Machine-learning estimates:

ML-r²SCAN+rVV10 gives P63/mmc Pr(0001) on Pbcn AlTaO4(010) (remark: this method failed a lab check) an ideal work of separation of 1.85 J/m².
ML-r²SCAN+rVV10 with HSE06 band edges predicts that the point defect V$_\text{Ca}$ in Ca$_{2}$PtTiO$_{6}$ (P2$_{1}$/c, monoclinic) (remark: further charges may be stable) has a (+/0) donor level above the valence band of 0.45 eV.
ML-DFT-r2SCAN predicts that the neutral point defect V$_\text{Sm}$ in SmCuGa$_{3}$ (I4mm, tetragonal) (Sm-rich growth conditions) has an energy of formation of 3.96 eV.
an ML model of the study of a defect (r²SCAN+rVV10, against HSE06's band edges) gives the point defect H$_\text{i}$ in BeAl$_{2}$Se$_{4}$ (Fd$\bar{3}$m, cubic) (remark: further charges may be stable) a defect formation energy at mid-gap under the most favorable growth conditions of 1.95 eV.